Estimates for ideal, clean interfaces

Q: What does estimated r2SCAN+rVV10 give for Cmcm ScGe2(021) on Pm-3m RuAl(110)?
A: The ideal work of separation (W_sep) is 3.28 J m⁻².

Task: estimate the estimated r2SCAN+rVV10 result for a Pb (001) coating on W-terminated WC (0001) (tungsten carbide structure) (remark: this method has passed no lab check, and failed one on pairs that react).
Answer: separation work 2.44 J m⁻²

Task: estimate the estimated r2SCAN+rVV10 result for rock-salt GdSb (100) on an orthorhombic BiTi8O7 (010) substrate.
Answer: ideal work of separation (W_sep) 1.53 J m⁻²

Task: estimate the estimated r2SCAN+rVV10 result for B27-TiB (001) on a fcc Th (110) substrate.
Answer: ideal work of separation (W_sep) 3.53 J m⁻²